a-Bi7C3 (1.960 g/cm3) was studied in ML-DFT (r2SCAN) (remark: a learned potential made the glass), where its low-frequency dielectric constant equals 25.0. melt-quenched amorphous nickel-germanium-tellurium (24 at.% Ni, 21 at.% Ge and 55 at.% Te) was studied in ML-DFT (r2SCAN) (remark: a learned potential made the glass), where its low-frequency dielectric constant equals 23.3. Within ML-DFT (r2SCAN), melt-quenched amorphous Al29.5Ge3.9B3.1Si2.3O61.2 (remark: a learned potential made the glass) is found to have a low-frequency dielectric constant of 8.0. Within ML-DFT (r2SCAN), melt-quenched amorphous Ti12.4Zr11Lu7.8Al4.2O64.7 (remark: a learned potential made the glass) is found to have a low-frequency dielectric constant of 20.7.